Machine-learning estimates for real and hypothetical materials (not calculations).

Calculations on LaNiRhSi2 (I-4m2) with ML-r2SCAN yield a volume-normalized absorption cross section of a small nanosphere in water (700–1350 nm) of 7.61 μm²/μm³.
With ML-r2SCAN, we obtain for Hf2Ti3Au3 (R32) a volume-normalized absorption cross section of a small nanosphere in water (700–1350 nm) of 3.79 μm²/μm³.
Calculations on tetragonal SnCuLa (I4_1md) with ML-r2SCAN yield a volume-normalized absorption cross section of a small nanosphere in water (700–1350 nm) of 6.23 μm²/μm³.
Calculations on Pt3Pd2Al9 (I4/mmm) with ML-r2SCAN yield a volume-normalized absorption cross section of a small nanosphere in water (700–1350 nm) of 4.70 μm²/μm³.
With ML-r2SCAN, we obtain for orthorhombic PtAg2NiReCa8 (Amm2) a volume-normalized absorption cross section of a small nanosphere in water (700–1350 nm) of 6.16 μm²/μm³.
Calculations on cubic ordered Hf0.5Ti0.5Rh2 (F-43m) with ML-r2SCAN yield a volume-normalized absorption cross section of a small nanosphere in water (700–1350 nm) of 2.83 μm²/μm³.
Calculations on tetragonal GaZn3Sc2Si4 (P-4m2) with ML-r2SCAN yield a volume-normalized absorption cross section of a small nanosphere in water (700–1350 nm) of 3.55 μm²/μm³.
With ML-r2SCAN, we obtain for hexagonal Ir3Sc2Si (P6_3/mmc) a volume-normalized absorption cross section of a small nanosphere in water (700–1350 nm) of 4.49 μm²/μm³.